Estimates, from a fitted model

For each compound: ML-estimated ionization energy [eV]; ML-estimated incompressibility [GPa]
Ca2.94Ba0.06N2, 2.57, 79
NaSrMg3Sb2As, 4.01, 37
CuCON, 6.33, 16
K3TlP2S8, 5.75, 17
K4Na2Ge3Cl12, 6.67, 17
H4I9OF4, 6.60, 11
PtI2 (platinous iodide), 5.74, 22
LaRh3F12, 7.46, 57
S7AsOF6 (P-1, triclinic), 7.18, 12
AlSe (aluminium monoselenide), 5.89, 30
K2IrO3, 3.49, 58
BiPS3, 5.96, 28
Sn3P4, 5.11, 47